## Tc2HgO8 [P-3m1]
ML-r2SCAN+rVV10 results
E_form: -1.3 eV per atom

## Be(0001) on MgF2(110) (rutile structure)
ML-r2SCAN+rVV10 results
remark: this method failed a lab check
interface separation energy: 0.4 J m-2

## non-crystalline InSiSe (atomic ratio In:Si:Se = 51:10:39)
ML-r2SCAN+rVV10 results
remark: a learned potential made the glass
ρ: 5.6 g/cm³

## Rb2TcF6 [P-3m1], (01-11) surface, from the bulk band edges
ML-HSE06 results
VBM depth below vacuum: 7.9 eV

## 1L Bi2Se3/Sb(0001) interface
ML-r2SCAN+rVV10 results
rigid work of separation: 0.3 J m-2

## non-crystalline GaSiSeS (atomic ratio Ga:Si:Se:S = 11:14:44:31)
ML-HSE06 results
remark: a learned potential made the glass
predicted band gap excluding tail states: 2.4 eV

## Bi4Mg7CoO12(01-12) surface [R-3]
ML-RPBE results
ΔE_C (RPBE): 4.1 eV

## I41md NbP(101) on P4/mmm MnGa(001), fit 4
ML-r2SCAN+rVV10 results
remark: this method failed a lab check
work of separation per unit area: 3.6 J m-2